Values estimated by a neural network

1. Zr₁₅Nb₄Ga₂₄Co₅ (I-4), (100) facet: ML-RPBE DFT (RPBE) adsorption energy for H* -0.8 eV
2. TiW₃CO₁₃ (P2₁2₁2₁): ML-HSE06 predicted energy band gap 3.1 eV
3. tetragonal YVO₄(110) with a cubic AlP(110) overlayer: ML-r2SCAN+rVV10 with HSE06 band edges valence band offset (film relative to the substrate) 3.2 eV
4. CsGaSb4 (Pnma), temperature: 300: ML-r2SCAN+rVV10 r2SCAN-BTE orientationally averaged lattice thermal conductivity at 300 K in the isotopically pure limit 1.7 W/(m·K)
5. I4/mmm ZrH2(112) on I4/mmm K2UO4(001): ML-r2SCAN+rVV10 with HSE06 band edges (remark: this method failed a lab check) n-type Schottky barrier height 0.6 eV
6. Ni₂Pt (P2₁/m), (20-1) facet: ML-r²SCAN electron work function 4.9 eV
7. amorphous (SiO₂)₀.₇₅₈(B₂O₃)₀.₁₉₉(Al₂O₃)₀.₀₄₃: ML-r2SCAN+rVV10 (remark: a learned potential made the glass) modulus of elasticity in tension 50 GPa
8. CaPd₃Ge (R-3m): ML-r²SCAN formation energy -0.7 eV per atom
9. hexagonal Sc₂O₂S(0001) with a rhombohedral NaLuS₂(0001) overlayer: ML-r2SCAN+rVV10 with HSE06 band edges valence band offset (film relative to the substrate) 1.9 eV
10. Ni2BiS (F-43m), (311) surface: ML-r²SCAN surface energy 0.5 J m-2
11. NaSnBr3 (Cmc21): ML-HSE06 predicted energy band gap 3.2 eV
12. Ti (P63/mmc), dilute Si solute: ML-r²SCAN enthalpy of solution from the pure element -1.4 eV
13. Sr₆Ti₄CrFeO₁₈ (Fm-3m): ML-r2SCAN+U predicted energy band gap 0.1 eV
14. barium metatitanate (Pm-3m), (100) facet: ML-r²SCAN VBM depth below vacuum 5.0 eV
15. AlO(CO3) (Ama2), interstitial O: ML-r2SCAN with HSE06 band edges (remark: further charges may be stable) (0/1+) donor level above the valence band 1.1 eV
16. SrBi₂Te₄ (R-3m): ML-r2SCAN+rVV10, averaged at 300 K average hole effective mass 0.6 m0